CuAu(101) on Y2Si2O7(111) (thortveitite structure) was studied in ML-r2SCAN+rVV10 with HSE06 band edges, where its n-type Schottky barrier height equals 2.89 eV. Within ML-r2SCAN+rVV10 with HSE06 band edges, Ag (111) deposited on Sc2O3 (110) (bixbyite structure) is found to have an n-type Schottky barrier height of 2.60 eV. Within ML-r2SCAN+rVV10 with HSE06 band edges, Os(0001) on ZnF2(100) (rutile structure) is found to have an n-type Schottky barrier height of 2.23 eV. Within ML-r2SCAN+rVV10 with HSE06 band edges, Ru (0001) deposited on ZrO2-terminated BaZrO3 (001) (cubic perovskite structure) is found to have an n-type Schottky barrier height of 1.79 eV. Fe(110) on MgO(001) (rock salt structure) was studied in ML-r2SCAN+rVV10 with HSE06 band edges, where its n-type Schottky barrier height equals 3.21 eV. Within ML-r2SCAN+rVV10 with HSE06 band edges, Cu3Au(111) on HfO2(111) (baddeleyite structure) is found to have an n-type Schottky barrier height of 1.92 eV. Within ML-r2SCAN+rVV10 with HSE06 band edges, Ta (110) deposited on SnO2 (100) (rutile structure) is found to have an n-type Schottky barrier height of -0.48 eV. CoAl (110) deposited on GaPO4 (01−12) (berlinite structure) was studied in ML-r2SCAN+rVV10 with HSE06 band edges, where its n-type Schottky barrier height equals 2.44 eV. TiN (001) deposited on LiGaO2 (010) (β-NaFeO2 structure) was studied in ML-r2SCAN+rVV10 with HSE06 band edges, where its n-type Schottky barrier height equals 0.76 eV. Within ML-r2SCAN+rVV10 with HSE06 band edges, Bi (0001) deposited on CaTiO3 (001) (orthorhombic perovskite structure) is found to have an n-type Schottky barrier height of 0.67 eV. Pd (111) deposited on Ca-terminated CaZrO3 (010) (orthorhombic perovskite structure) was studied in ML-r2SCAN+rVV10 with HSE06 band edges, where its n-type Schottky barrier height equals 2.70 eV. Ru (0001) deposited on KBr (001) (rock salt structure) was studied in ML-r2SCAN+rVV10 with HSE06 band edges, where its n-type Schottky barrier height equals 2.16 eV.